Surrogate-model predictions

| crystal | symmetry | case | method | result |
|---|---|---|---|---|
| tetragonal SrTiO3 | - | H on interstitial sites with charge -1 | ML-HSE06 | activation energy for migration 0.9 eV |
| AlAs | - | Br_As–V_As complex [+3], zinc-blende | surrogate HSE06 | diffusion barrier 2.54 eV |
| zinc-blende ZnTe | - | diffusing Co interstitials with charge -1 | ML-estimated r2SCAN | activation energy for migration 0.56 eV |
| InGaAs2 | P-4m2 | +1 state of Ti on interstitial sites, ordered zinc-blende | ML-HSE06 | migration barrier 1.23 eV |
| crystalline InGaZnO4, with Ga and Zn ordered in rows | - | As interstitial [+5] | surrogate HSE06 | migration enthalpy 2.03 eV |
| SiC | P63mc | Mg_Si + V_Si complex in the -1 charge state, 4H | ML-r2SCAN | migration enthalpy 4.15 eV |
| hafnon, HfSiO4 | - | N on O moving with a neighbouring V_O in the +3 charge state | ML-predicted r2SCAN | kinetic barrier to long-range diffusion 2.03 eV |
| LiTaO3 | R3c | +2 state of mobile interstitial S, rhombohedral | ML-predicted r2SCAN | migration enthalpy 1.17 eV |
| bulk 2H-WS2 | - | Ta on interstitial sites with charge +2 | estimated r2SCAN | kinetic barrier to long-range diffusion 1.53 eV |
| zinc-blende CdTe | - | F(i) carrying total charge +1 | estimated r2SCAN | migration barrier 0.73 eV |
| HfO2 | - | interstitial S atoms in charge state 0, monoclinic | ML-r2SCAN | diffusion barrier 1.7 eV |
| YOF | R-3m | Si migration by the interstitial mechanism, rhombohedral, charge 0 | ML-HSE06 | rate-limiting migration barrier 1.24 eV |
| La2O3 | P-3m1 | interstitial S diffusion, hexagonal, charge 0 | estimated r2SCAN | rate-limiting migration barrier 0.9 eV |
| ZrSiO4 | I41/amd | interstitial N diffusion, zircon-type, charge +1 | estimated HSE06 | migration energy 2.08 eV |
| germanium | - | 0 state of Cu interstitial | ML-HSE06 | diffusion barrier 0.14 eV |
| zinc-blende GaP | - | Mn_Ga with a neighbouring V_Ga, q = -3 | ML-HSE06 | energy barrier for diffusion (excluding formation) 2.11 eV |